Estimates from a network trained on simulations (not first-principles results)

rhombohedral TaRb₃PoSe₃ (space group No. 160) was studied in ML-r2SCAN+rVV10, where its distance to the next valence band equals 0.003 eV. Within ML-r2SCAN, La3Sc2Cl5O25 (space group C2/c) is found to have a distance to the next valence band of 0.000 eV. tetragonal Ga₃CuP₂Se₂ (space group No. 115) was studied in ML-r2SCAN, where its distance to the next valence band equals 0.004 eV. YAsSe4 (space group P-1) was studied in ML-r2SCAN+rVV10, where its distance to the next valence band equals 0.111 eV. hexagonal PdSrO₃ (space group No. 186) was studied in ML-r2SCAN, where its distance to the next valence band equals 0.021 eV. Within ML-r2SCAN+rVV10, tetragonal AuCa₈Sb₅ (space group No. 82) is found to have a distance to the next valence band of 0.002 eV. orthorhombic AsNO₂F₂ (space group No. 43) was studied in ML-r2SCAN+rVV10, where its distance to the next valence band equals 0.001 eV. Within ML-r2SCAN+rVV10, triclinic C₁₈H₁₈Br₂F₄N₂Ru (space group No. 2) is found to have a distance to the next valence band of 0.022 eV. triclinic CaC₂O₄·3H₂O (space group No. 2) was studied in ML-r2SCAN+rVV10, where its distance to the next valence band equals 0.035 eV. triclinic C₁₁H₁₄Sn₂I₃NS₂ (space group No. 2) was studied in ML-r2SCAN+rVV10, where its distance to the next valence band equals 0.110 eV. Within ML-r2SCAN, cubic Sc₂Y₂C₃ (space group No. 199) is found to have a distance to the next valence band of 0.002 eV. trigonal PtPrI (space group No. 164) was studied in ML-r2SCAN+rVV10, where its distance to the next valence band equals 0.846 eV.